Machine-learning estimates.

Formula	Symmetry	System	Functional	Remark	(+/0) donor level above the valence band [eV]
Ca₂In₁₀N₁₀Sr₃	No. 194	N_Sr	ML-hybrid DFT (HSE06)	further charges may be stable	0.62
Be₂Ge₄P₁₀Sr₃Zn₄	No. 15	Al_Be	ML-r²SCAN+rVV10 with HSE06 band edges	further charges may be stable	1.14